ML-DFT-HSE06 predicts that Mg₃₂CrV₇O₄₀ [P2/m] has an estimated band gap E_g of 2.6 eV. ML-DFT-HSE06 gives Ba₃Ga₂O₆ [Cmce] an estimated band gap E_g of 4.1 eV. ML-DFT-HSE06 gives SrLaScRuO₆ [P2₁] an estimated band gap E_g of 1.5 eV. ML-DFT-HSE06 gives Bi₂ScInO₆ [R3] an estimated band gap E_g of 4.2 eV. ML-DFT-HSE06 predicts that ScCu₇PO₁₀ [P2₁/m] has an estimated band gap E_g of 1.2 eV. ML-DFT-HSE06 gives SrSnOSe₂ [P2₁2₁2₁] an estimated band gap E_g of 2.5 eV. ML-evGW0 gives HoScV2Bi2O9 [P2/c] (remark: 4f levels left out) an estimated band gap E_g of 1.8 eV. ML-DFT-HSE06 predicts that CaSrTi₂O₆ [I4̄2m] has an estimated band gap E_g of 3.6 eV. ML-DFT-HSE06 predicts that Ba₇SiN₆ [P1] has an estimated band gap E_g of 1.4 eV. ML-HSE06+D3 predicts that Bi₇Se₁₁ [P3m1] has an estimated band gap E_g of 0.0 eV. ML-DFT-HSE06 gives La3TiO5P [P-3m1] an estimated band gap E_g of 1.4 eV. ML-DFT-HSE06 predicts that C12H12N2O5Lu [P-1] has an estimated band gap E_g of 4.3 eV. ML-DFT-HSE06 gives K₄Ta₅W₁₀N₂₀ [P4/m] an estimated band gap E_g of 0.0 eV. ML-DFT-HSE06 predicts that Ti4IrPtS12 [C2/m] has an estimated band gap E_g of 0.0 eV. ML-DFT-HSE06 predicts that Sr₂Mg₃ZrBi₂Sb₅ [P1̄] has an estimated band gap E_g of 0.0 eV. ML-DFT-HSE06 predicts that SrCuKN₃ [P2₁/m] has an estimated band gap E_g of 0.0 eV. ML-DD-RSH-CAM gives CaBi₂O₄ [Pnma] an estimated band gap E_g of 3.5 eV. ML-DFT-HSE06 gives Ba2Ag2NiO2S2 [I4/mmm] an estimated band gap E_g of 1.8 eV. ML-DFT-HSE06 gives MgZn₇As₄O₁₈ [C2] an estimated band gap E_g of 4.1 eV. ML-DD-r2SCANH with spin-orbit coupling predicts that Cs₃AgTe [P4/nmm] has an estimated band gap E_g of 2.3 eV. ML-DFT-HSE06 gives In₂Al₂TeS₅ [P3₁] an estimated band gap E_g of 2.6 eV. ML-G0W0 with spin-orbit coupling gives Ta₃Sb₉Te₄Os₅ [P4̄c2] an estimated band gap E_g of 0.7 eV. ML-DFT-HSE06 predicts that CoIBr [I2₁2₁2₁] has an estimated band gap E_g of 3.3 eV. ML-DFT-HSE06 gives stannous metaphosphate (SnP₂O₆) [P2₁/c] an estimated band gap E_g of 5.4 eV.